Machine-learning estimates, not calculations

compound & functional & remark & work of separation [J/m²] \\
\hline
Sr₃Sn₂O₇(100) [Cmcm]/nickel chloride (0001) [R3̄m] interface & surrogate r²SCAN+rVV10 & - & 0.3 \\
Mo₂GaC(101̄2) [P6₃/mmc]/hafnium silicate (110) [I4₁/amd] interface & surrogate r²SCAN+rVV10 & this method failed a lab check: work of separation & 1 \\
titanium disilicide (010) [Cmcm]/copper niobium sulfide (100) [P4̄3m] interface & surrogate r²SCAN+rVV10 & this method failed a lab check: work of separation & 1.5 \\
Im-3m Fe(110) on Pm-3m TiIr3(110) & surrogate r²SCAN+rVV10 & - & 5.1 \\
silver(111) on top of lithium tantalate (112̄0) (lithium niobate type) & surrogate r²SCAN+rVV10 & this method failed a lab check: a work of adhesion's change between two substrates & 0.7 \\
YAg(100) [Pm3̄m]/titanium dioxide (101) [I4₁/amd] interface & surrogate r²SCAN+rVV10 & this method failed a lab check: work of separation & 3 \\
P6/mmm BaAg5(11-21) on Pbcm TlF(100) & surrogate r²SCAN+rVV10 & this method failed a lab check: work of separation & 0.6 \\
ruthenium(0001) [P6₃/mmc]/RbErO₂(0001) [R3̄m] interface & surrogate r²SCAN+rVV10 & this method failed a lab check: work of separation & 0.4 \\
CuZn(110) on top of Hf-ended strontium hafnate (101) (orthorhombic perovskite type) & surrogate r²SCAN+rVV10 & this method failed a lab check: a work of adhesion's change between two substrates & 1.1 \\
Pnma Cr3C(001) on I4/mmm Mn2Au(001) & surrogate r²SCAN+rVV10 & - & 4.7 \\
Cmce KO(110) on R-3m RbErS2(10-11) & surrogate r²SCAN+rVV10 & - & 0.6 \\
PtAl(100) [P2₁3]/pentatungsten trisilicide (100) [I4/mcm] interface & surrogate r²SCAN+rVV10 & - & 3.1 \\
praseodymium hexaboride (111) [Pm3̄m]/tungsten carbide (101̄1) [P6̄m2] interface & surrogate r²SCAN+rVV10 & - & 3.1 \\
copper diselenide (010) [Pnnm]/Hf₃Al₃C₅(0001) [P6₃/mmc] interface & surrogate r²SCAN+rVV10 & - & 2.3 \\
BaNb₇O₉(001) [P4/mmm]/distrontium silicide (001) [Pnma] interface & surrogate r²SCAN+rVV10 & this method failed a lab check: work of separation & 1.8 \\
molybdenum ditelluride (001) [P2₁/m]/MgSe₂(110) [Pa3̄] interface & surrogate r²SCAN+rVV10 & this method failed a lab check: work of separation & 0.4 \\
Pd₅B₂(201) [C2/c]/Ru₄Si₃(010) [Pnma] interface & surrogate r²SCAN+rVV10 & - & 3.6 \\
titanium nitride (100) [Fm3̄m]/copper aluminum disulfide (103) [I4̄2d] interface & surrogate r²SCAN+rVV10 & this method failed a lab check: work of separation & 1 \\
LaRu₂(110) [Fd3̄m]/yttrium dodecaboride (110) [Fm3̄m] interface & surrogate r²SCAN+rVV10 & - & 4.7 \\
C2/m Ta2Te3(20-1) on P-3m1 SrZn2P2(0001) & surrogate r²SCAN+rVV10 & this method failed a lab check: work of separation & 0.4 \\
Fd-3m YNi2(100) on P42/mnm IrO2(110) & surrogate r²SCAN+rVV10 & - & 4 \\
P6/mmm YCo5(10-10) on Cmc21 Ge2ON2(100) & surrogate r²SCAN+rVV10 & this method failed a lab check: work of separation & 3.5 \\
copper indium telluride (110) [I4̄2d]/thallium bismuth sulfide (101̄4) [R3̄m] interface & surrogate r²SCAN+rVV10 & - & 0.5 \\
PrCd(100) [Pm3̄m]/molybdenum(111) [Im3̄m] interface & surrogate r²SCAN+rVV10 & - & 3.4 \\
Cmcm CaAg(001) on F-43m BAs(110) & surrogate r²SCAN+rVV10 & this method failed a lab check: work of separation & 1.6 \\
sodium(100) [Im3̄m]/V₂GaC(0001) [P6₃/mmc] interface & surrogate r²SCAN+rVV10 & - & 1.4 \\
PdCoO₂(011̄2) [R3̄m]/SrPd₂(111) [Fd3̄m] interface & surrogate r²SCAN+rVV10 & - & 1.9 \\
NdGa₂(101̄1) [P6/mmm]/yttrium sesquicarbide (110) [I4̄3d] interface & surrogate r²SCAN+rVV10 & - & 2 \\
SrCuAs(101̄0) [P6₃/mmc]/barium oxide (100) [Fm3̄m] interface & surrogate r²SCAN+rVV10 & - & 0.7 \\
C2/m NbAs2(001) on C2/c Y2GeO5(20-1) & surrogate r²SCAN+rVV10 & this method failed a lab check: work of separation & 1.4 \\
titanium aluminide (101) on top of molybdenum dioxide (1̄01) (tugarinovite type) & surrogate r²SCAN+rVV10 & this method has passed no lab check, and failed one on pairs that react & 3.2 \\
KErS₂(0001) [R3̄m]/gallium phosphide (111)B [F4̄3m] interface & surrogate r²SCAN+rVV10 & - & 0.7 \\